{"formula": "La28YGa9", "sg": "No. 8", "xc": "ML-DFT-r2SCAN", "interband ε2 (1.25 eV)": 44}
{"formula": "NiPd6Zn", "sg": "No. 123", "xc": "ML-DFT-r2SCAN", "interband ε2 (1.25 eV)": 35}
{"formula": "Ca5La6Ga9", "sg": "No. 187", "xc": "ML-DFT-r2SCAN", "interband ε2 (1.25 eV)": 34}
{"formula": "Mg2Zn", "sg": "No. 58", "xc": "ML-DFT-r2SCAN", "interband ε2 (1.25 eV)": 50}
{"formula": "Y2CoRuAl2", "sg": "No. 115", "xc": "ML-DFT-r2SCAN", "interband ε2 (1.25 eV)": 29}
{"formula": "Zr3CoPt2Al3", "sg": "P-62m", "xc": "ML-DFT-r2SCAN", "interband ε2 (1.25 eV)": 28}
{"formula": "In8Ga2Ge", "sg": "No. 12", "xc": "ML-DFT-r2SCAN", "interband ε2 (1.25 eV)": 53}
{"formula": "Y5Ru4Pd", "sg": "No. 123", "xc": "ML-DFT-r2SCAN", "interband ε2 (1.25 eV)": 16}
{"formula": "ScIr6Rh", "sg": "No. 123", "xc": "ML-DFT-r2SCAN", "interband ε2 (1.25 eV)": 59}
{"formula": "AlCu2Bi", "sg": "No. 122", "xc": "ML-DFT-r2SCAN", "interband ε2 (1.25 eV)": 43}
{"formula": "Hf3VS8", "sg": "R-3m", "xc": "ML-DFT-r2SCAN", "interband ε2 (1.25 eV)": 2.4}
{"formula": "LaTa6Se8", "sg": "No. 148", "xc": "ML-DFT-r2SCAN", "interband ε2 (1.25 eV)": 5.6}
{"formula": "Sc2Ta2SiNi6Pd2", "sg": "No. 123", "xc": "ML-DFT-r2SCAN", "interband ε2 (1.25 eV)": 25}
{"formula": "ZnCu4Sb2", "sg": "No. 136", "xc": "ML-DFT-r2SCAN", "interband ε2 (1.25 eV)": 36}
{"formula": "Na2Ba2Mg15", "sg": "No. 166", "xc": "ML-r2SCAN+rVV10", "interband ε2 (1.25 eV)": 34}
{"formula": "LaHfScIr2", "sg": "No. 119", "xc": "ML-DFT-r2SCAN", "interband ε2 (1.25 eV)": 24}
{"formula": "Sc2Ge5", "sg": "No. 74", "xc": "ML-DFT-r2SCAN", "interband ε2 (1.25 eV)": 38}
{"formula": "LaSc3C2Te2", "sg": "No. 156", "xc": "ML-DFT-r2SCAN", "interband ε2 (1.25 eV)": 8}
{"formula": "Ca6AuSb2", "sg": "No. 189", "xc": "ML-r2SCAN+rVV10", "interband ε2 (1.25 eV)": 20}
{"formula": "Ac3Cu4Bi4", "sg": "No. 71", "xc": "ML-DFT-r2SCAN", "interband ε2 (1.25 eV)": 18}
{"formula": "CaSr2GeSb", "sg": "No. 12", "xc": "ML-DFT-r2SCAN", "interband ε2 (1.25 eV)": 5.1}
{"formula": "ZrZn3Al2", "sg": "No. 63", "xc": "ML-DFT-r2SCAN", "interband ε2 (1.25 eV)": 34}
{"formula": "Sr2Au3In4As", "sg": "P-4m2", "xc": "ML-DFT-r2SCAN", "interband ε2 (1.25 eV)": 27}
{"formula": "Mg9Ga2Hg3Pt6Rh12Au4", "sg": "No. 123", "xc": "ML-DFT-r2SCAN", "interband ε2 (1.25 eV)": 28}
{"formula": "LaAu6Si", "sg": "No. 12", "xc": "ML-DFT-r2SCAN", "interband ε2 (1.25 eV)": 35}
{"formula": "Y12MgIr6Ru2", "sg": "No. 160", "xc": "ML-DFT-r2SCAN", "interband ε2 (1.25 eV)": 30}
{"formula": "Nb5Ge2As", "sg": "No. 140", "xc": "ML-DFT-r2SCAN", "interband ε2 (1.25 eV)": 27}
{"formula": "La8RuPd2C", "sg": "No. 10", "xc": "ML-DFT-r2SCAN", "interband ε2 (1.25 eV)": 26}
{"formula": "BaAuRh2", "sg": "No. 63", "xc": "ML-DFT-r2SCAN", "interband ε2 (1.25 eV)": 27}
{"formula": "La4Zn3Au9", "sg": "No. 2", "xc": "ML-DFT-r2SCAN", "interband ε2 (1.25 eV)": 30}
{"formula": "Mg2Zn3Sr9", "sg": "No. 63", "xc": "ML-DFT-r2SCAN", "interband ε2 (1.25 eV)": 19}
{"formula": "TaNb4NiRh2", "sg": "No. 8", "xc": "ML-DFT-r2SCAN", "interband ε2 (1.25 eV)": 52}